Surrogate-model predictions

ML-DFT (r2SCAN) predicts that W hopping between interstitial positions in monoclinic HfO₂ (net charge 0) has a migration barrier of 2.86 eV.